Estimated by a model fitted to DFT

monoclinic Ga2O3, (O_i–O_Ga) defect complex | ML-predicted HSE06 hybrid DFT (remark: shallow levels aren't counted) | charge-state transition level (0/1−) referenced to the VBM 2.43 eV
4H-SiC, (Fe_C–Cl_Si) defect complex | ML-HSE06 hybrid DFT (remark: shallow levels aren't counted) | charge-state transition level (0/1−) referenced to the VBM 2.26 eV
o-HfO2 in Pca2_1, (N_i–F_O) defect complex | ML-predicted HSE06 hybrid DFT (remark: shallow levels aren't counted) | charge-state transition level (0/2−) referenced to the VBM 5.31 eV
HfZrO4 in Pc, (Vac_Zr–La_Hf) defect complex, ordered alloy | estimated HSE06 hybrid DFT (remark: shallow levels aren't counted) | charge-state transition level (2−/3−) referenced to the VBM 1.91 eV